Approximate values: calculated results with some random noise added.

The short answer is that the approximate hybrid DFT (HSE06) binding energy of the complex (energy cost of separating the pair) for neutral defects for a complex of a Mg-for-B substitution and a C-for-B substitution in BN (F-43m) is about 5.9 eV.
The binding energy of the complex (energy cost of separating the pair) for neutral defects for a complex of a B-for-Si substitution and a B-for-Si substitution in β-Si₃N₄ (P6₃/m) (remark: the host may rearrange around B_Si–B_Si(0)), according to approximate hybrid DFT (HSE06), is about 0.73 eV.
Note that the approximate hybrid DFT (HSE06) binding energy of the complex (energy cost of separating the pair) for neutral defects for a complex of an interstitial H atom and a substitutional Pt atom in diamond cubic Si is 1.6 eV.
We report the approximate hybrid DFT (HSE06) binding energy of the complex (energy cost of separating the pair) for neutral defects for a complex of an interstitial H atom and a Zr-for-La substitution in hexagonal La₂O₃ (P-3m1) (remark: a level of Zr_La(0) may be missing) as 3.19 eV.
Turning to a complex of an Y-for-Zr substitution and a F-for-O substitution in HfZrO₄ (Pc, ordered alloy), the approximate hybrid DFT (HSE06) binding energy of the complex (energy cost of separating the pair) for neutral defects amounts to 4.91 eV.
Checked the approximate hybrid DFT (HSE06) binding energy of the complex (energy cost of separating the pair) for neutral defects for a complex of a Sr-for-La substitution and an Al-for-La substitution in hexagonal La₂O₃ (P-3m1) and got about 0.8 eV.
Approximate hybrid DFT (HSE06) predicts the binding energy of the complex (energy cost of separating the pair) for neutral defects for a complex of a vacancy on the N sublattice and a F-for-O substitution in sinoite (Si₂N₂O) (remark: F_O–v_N(0) can rearrange into a lower defect; F_O–v_N can rearrange into a lower defect; the host may rearrange around F_O(0); v_N(0) can rearrange into a lower defect; v_N can rearrange into a lower defect) to be 2.4 eV.
With exchange and correlation described by approximate hybrid DFT (HSE06), the binding energy of the complex (energy cost of separating the pair) for neutral defects for Al on Si's site next to S on O's site in α-quartz SiO2 (P3221) is 1.4 eV.
Result for a complex of a Si-for-La substitution and a N-for-O substitution in A-type La₂O₃, approximate hybrid DFT (HSE06) level, binding energy of the complex (energy cost of separating the pair) for neutral defects: about 3.24 eV.
For a system consisting of a complex of an Y-for-Sn substitution and a N-for-O substitution in alpha-SnO (remark: N_O–Y_Sn(0) has rearranged away from the named sites), the approximate hybrid DFT (HSE06) binding energy of the complex (energy cost of separating the pair) for neutral defects is about 1.2 eV.
For the binding energy of the complex (energy cost of separating the pair) for neutral defects of a complex of an interstitial O atom and a substitutional Sn atom in diamond-cubic Ge (Fd-3m), approximate hybrid DFT (HSE06) yields -0.22 eV.
Approximate hybrid DFT (HSE06) puts the binding energy of the complex (energy cost of separating the pair) for neutral defects for a complex of an interstitial N atom and an interstitial N atom in 4H-SiC (P6₃mc) (remark: N_i can rearrange into a lower defect) at 2.3 eV.
The approximate hybrid DFT (HSE06) data give the binding energy of the complex (energy cost of separating the pair) for neutral defects for a complex of an O interstitial and a Hf-for-Si substitution in alpha-quartz SiO₂ (P3₂21) as about 0.09 eV.
According to approximate hybrid DFT (HSE06), the binding energy of the complex (energy cost of separating the pair) for neutral defects for a complex of a vacancy on the Al sublattice and a F-for-O substitution in rhombohedral LaAlO₃ (remark: the host may rearrange around F_O–v_Al(0)) equals 4.57 eV.
For a complex of a Sc-for-Ga substitution and a Li-for-Ga substitution in wurtzite GaN (P6₃mc), approximate hybrid DFT (HSE06) gives the binding energy of the complex (energy cost of separating the pair) for neutral defects as 0.62 eV.
When a complex of an interstitial H atom and an Al-for-Si substitution in sinoite (Si₂N₂O) is treated with approximate hybrid DFT (HSE06), the binding energy of the complex (energy cost of separating the pair) for neutral defects is 4.51 eV.
Q: What is the approximate hybrid DFT (HSE06) binding energy of the complex (energy cost of separating the pair) for neutral defects for a complex of a P-for-Si substitution and a N-for-O substitution in zircon-type ZrSiO₄? A: 4.94 eV.
According to approximate hybrid DFT (HSE06), the binding energy of the complex (energy cost of separating the pair) for neutral defects for a complex of a Zn-for-In substitution and a P-on-In antisite in zinc blende InP (F-43m) equals about 1.61 eV.
